Surrogate-model predictions for materials that may not exist.

cubic C6 Co1 Cs2 Na1 O6 (Fm-3m) by ML-r2SCAN meta-GGA -> hole mass 8 m_e
rhombohedral ordered NaBa0.75Sr0.25TiTaO6 (R3m) by ML-r2SCAN+rVV10 -> hole mass 2.5 m_e